Surrogate-model predictions

Q: What does ML-predicted r2SCAN+rVV10 give for P4/mmm CuAu(101) on C2/m TiO(20-1)?
A: The separation work is 2.35 J m-2.

Task: estimate the ML-predicted r2SCAN+rVV10 result for Pm-3m CoAl(110) on P4/mmm TiAlN2(001) [rock salt (100)].
Answer: separation work 2.79 J m-2

Q: What does ML-predicted r2SCAN+rVV10 give for a film of titanium disilicide (010) (Cmcm) on trivanadium silicide (100) (Pm-3n)?
A: The separation work is 3.9 J m-2.

Q: What does ML-predicted r2SCAN+rVV10 give for a film of zinc orthostannate (100) (Imma) [spinel (110)] on magnesium chloride (0001) (P-3m1)?
A: The separation work is 0.33 J m-2.